hexagonal BaO (space group P63mc), O_i
functional: ML-r²SCAN, against HSE06's band edges
deepest defect level measured from the nearest band edge: 1.31 eV

orthorhombic LiHgBr3 (space group Pnma), Zn_Hg
functional: ML-r²SCAN+rVV10, against HSE06's band edges
deepest defect level measured from the nearest band edge: 0.74 eV

monoclinic BiAlSiO5 (space group P21/c), Mg_Al
functional: ML-r²SCAN, against HSE06's band edges
deepest defect level measured from the nearest band edge: 0.91 eV

tetragonal Sr2GaSbO6 (space group I4/m), Na_Sr
functional: ML-r²SCAN, against HSE06's band edges
deepest defect level measured from the nearest band edge: 0.65 eV

cubic ordered In0.75Al0.25P (space group P-43m), Ni_In
functional: ML-r²SCAN, against HSE06's band edges
deepest defect level measured from the nearest band edge: 0.70 eV

cubic ordered Mg0.75Cd0.25Se (space group P-43m), Tl_Mg
functional: ML-r²SCAN+rVV10, against HSE06's band edges
deepest defect level measured from the nearest band edge: 1.08 eV

ZnZrN2 (space group P3m1), N vacancy
functional: ML-r²SCAN+rVV10, against HSE06's band edges
deepest defect level measured from the nearest band edge: 0.80 eV

orthorhombic Tb4GeO7 (space group Pmn21), Ca_i
functional: ML-r²SCAN, against HSE06's band edges
remark: 4f levels left out
deepest defect level measured from the nearest band edge: 1.45 eV

rhombohedral ordered CaHf0.25Zr0.75S3 (space group R3), Bi_S
functional: ML-r²SCAN, against HSE06's band edges
deepest defect level measured from the nearest band edge: 1.20 eV

tetragonal Al2GeS (space group I-42d), Ag_Al
functional: ML-r²SCAN, against HSE06's band edges
deepest defect level measured from the nearest band edge: 0.88 eV

tetragonal ordered CdSn0.5Si0.5P2 (space group I-4), Ni_Cd
functional: ML-r²SCAN, against HSE06's band edges
deepest defect level measured from the nearest band edge: 0.68 eV

trigonal H6Si4O5 (space group P321), Ti_Si
functional: ML-r²SCAN, against HSE06's band edges
deepest defect level measured from the nearest band edge: 1.70 eV